Estimates for ideal, clean interfaces

Compound, Method, Remark, Work of interfacial separation [J m⁻²]
tetragonal NbAs(001) on rhombohedral Th3N4(01-15), surrogate r2SCAN+rVV10, this method failed a lab check: work of separation, 2.2
P63/mmc Ti(10-11) on I-42d AgGaSe2(103), surrogate r2SCAN+rVV10, this method failed a lab check: work of separation, 3